Neural-network predictions

1. Al₄Au₅Mg₆Pd₂Sr₃ (Immm): ML-r²SCAN Debye temperature 241 K
2. Bi₂NbPd₉ (P4/mmm): ML-r²SCAN daylight through a 10 nm film 14.4 %